Machine-learning estimates, not calculations

ML-predicted HSE06 hybrid DFT predicts that the W-N pair (W_Zr–N_i) in baddeleyite (ZrO2) (remark: shallow levels aren't counted) has a transition level (1+/3+) below E_c of 3.27 eV.
estimated HSE06 hybrid DFT gives the N-Hf pair (N_O–Hf_i) in monoclinic HfO2 in P2_1/c (remark: shallow levels aren't counted) a double acceptor level (2-/1-) below E_c of 0.12 eV.
ML-estimated HSE06 hybrid DFT gives the Cl-Cu pair (Cl_O–Cu_i) in α-Al2O3 in R-3c (remark: shallow levels aren't counted) a transition level (0/2+) below E_c of 1.52 eV.
surrogate HSE06 hybrid DFT predicts that the I-Sc pair (I_N–Sc_Ga) in GaN (remark: shallow levels aren't counted) has a transition level (0/2+) below E_c of 0.29 eV.